Estimated by a model fitted to DFT

Ag(111) deposited on PbWO4(101) was studied in estimated r2SCAN+rVV10 (remark: this method failed a lab check: a work of adhesion's change between two substrates), where its work of separation equals 0.5 J/m².

IrO2(100) covered by Ru5Si3(100) was studied in estimated r2SCAN+rVV10, where its work of separation equals 3.4 J/m².

LaZn(110) covered by MgPd(110) was studied in estimated r2SCAN+rVV10, where its work of separation equals 2.1 J/m².

Within estimated r2SCAN+rVV10, OsP2(101) covered by YTaO4(001) is found to have a work of separation of 1 J/m².